Q: What does ML-r²SCAN give for the largely disordered MgSr/a-HfO2 interface (remark: a learned potential made the glass)?
A: The unrelaxed work of adhesion is 2.57 J/m2.